Neural-network predictions for real and hypothetical materials

Calculations on Co₆LaNi₂Sr₄Te₂₁ (I4/mmm) with ML-r2SCAN+rVV10 yield an imaginary part of the dielectric constant due to interband transitions at 1 eV of 18.3. With ML-r2SCAN meta-GGA, we obtain for GaSe₅Y₆ (C2/m) an imaginary part of the dielectric constant due to interband transitions at 1 eV of 4.05. Calculations on Au₅Ca₂Mg₄ (Immm) with ML-r2SCAN meta-GGA yield an imaginary part of the dielectric constant due to interband transitions at 1 eV of 42.7. With ML-r2SCAN meta-GGA, we obtain for C15 Ni₂Y an imaginary part of the dielectric constant due to interband transitions at 1 eV of 52.7. Calculations on Co₄IrRh₅ (P4/mmm) with ML-r2SCAN meta-GGA yield an imaginary part of the dielectric constant due to interband transitions at 1 eV of 66. With ML-r2SCAN meta-GGA, we obtain for Ti4Mn7Al3Fe3C6 (P1) an imaginary part of the dielectric constant due to interband transitions at 1 eV of 34.3. Calculations on HfMgMnGa (Fm-3m) with ML-r2SCAN meta-GGA yield an imaginary part of the dielectric constant due to interband transitions at 1 eV of 31.5. With ML-r2SCAN meta-GGA, we obtain for Al4FeCo3Pd10 (P4/mmm) an imaginary part of the dielectric constant due to interband transitions at 1 eV of 41.2. Calculations on Al₃Ir₆Mg₂Si₃Sn₄ (R-3m) with ML-r2SCAN meta-GGA yield an imaginary part of the dielectric constant due to interband transitions at 1 eV of 24.2. With ML-r2SCAN meta-GGA, we obtain for AuLaNiSi₂ (I-4m2) an imaginary part of the dielectric constant due to interband transitions at 1 eV of 19.1. Calculations on Ag₄Au₃Hf₄O₆Ti₂ (Pmmn) with ML-r2SCAN meta-GGA yield an imaginary part of the dielectric constant due to interband transitions at 1 eV of 20.7. Calculations on Co₂Mg₆Y (Pm) with ML-r2SCAN meta-GGA yield an imaginary part of the dielectric constant due to interband transitions at 1 eV of 43.3. With ML-r2SCAN meta-GGA, we obtain for Ga₅Ir₂La₄ (P4₂/m) an imaginary part of the dielectric constant due to interband transitions at 1 eV of 37.3. Calculations on CoCu₂Ga (P4/mmm) with ML-r2SCAN meta-GGA yield an imaginary part of the dielectric constant due to interband transitions at 1 eV of 28.8. Calculations on AsHf₂Pd₈ (P4/mmm) with ML-r2SCAN meta-GGA yield an imaginary part of the dielectric constant due to interband transitions at 1 eV of 20.9. Calculations on Ba9Ga5Ru2W2 (P-6m2) with ML-r2SCAN meta-GGA yield an imaginary part of the dielectric constant due to interband transitions at 1 eV of 23.4. With ML-r2SCAN meta-GGA, we obtain for CaIn₆La₂Ni₂₇ (Cm) an imaginary part of the dielectric constant due to interband transitions at 1 eV of 48.9. Calculations on As₃BiS₂Y₆ (C2/m) with ML-r2SCAN meta-GGA yield an imaginary part of the dielectric constant due to interband transitions at 1 eV of 2.32. With ML-r2SCAN meta-GGA, we obtain for Zn2Cr2Ni8Ag3Au2 (R3) an imaginary part of the dielectric constant due to interband transitions at 1 eV of 51.3. Calculations on Al₂AuGaHf₃Zr₁₃ (C2) with ML-r2SCAN meta-GGA yield an imaginary part of the dielectric constant due to interband transitions at 1 eV of 46.3. With ML-r2SCAN meta-GGA, we obtain for Ag₅GeRh₂ (I4/mmm) an imaginary part of the dielectric constant due to interband transitions at 1 eV of 39.6. Calculations on Co3Si (Pm-3n) with ML-r2SCAN meta-GGA yield an imaginary part of the dielectric constant due to interband transitions at 1 eV of 24.0. With ML-r2SCAN+rVV10, we obtain for Ag₃As₄Ba₂Mg (P-4m2) an imaginary part of the dielectric constant due to interband transitions at 1 eV of 4.42. With ML-r2SCAN meta-GGA, we obtain for Ge₂Ni₈Si (Immm) an imaginary part of the dielectric constant due to interband transitions at 1 eV of 48.6. With ML-r2SCAN meta-GGA, we obtain for Au₃Ca₃InMg₂ (C2/m) an imaginary part of the dielectric constant due to interband transitions at 1 eV of 34.3. Calculations on Au₂HfIn₃IrY₂ (Amm2) with ML-r2SCAN meta-GGA yield an imaginary part of the dielectric constant due to interband transitions at 1 eV of 22.3. With ML-r2SCAN meta-GGA, we obtain for Ir₂Ni₂₇Ru₄Th₉ (P222₁) an imaginary part of the dielectric constant due to interband transitions at 1 eV of 49.6. Calculations on OsSnTh₂ (P4/mmm) with ML-r2SCAN+rVV10 yield an imaginary part of the dielectric constant due to interband transitions at 1 eV of 33.0. With ML-r2SCAN meta-GGA, we obtain for Mg3Al2Ga2Rh2 (P4/nmm) an imaginary part of the dielectric constant due to interband transitions at 1 eV of 27.3. Calculations on La₇Mn₅Ni₂₄ (R-3m) with ML-r2SCAN meta-GGA yield an imaginary part of the dielectric constant due to interband transitions at 1 eV of 42.8. Calculations on Ba2MgZn2 (Immm) with ML-r2SCAN meta-GGA yield an imaginary part of the dielectric constant due to interband transitions at 1 eV of 33.3. Calculations on B₂NiPd₃Ta (P-6m2) with ML-r2SCAN meta-GGA yield an imaginary part of the dielectric constant due to interband transitions at 1 eV of 31.5.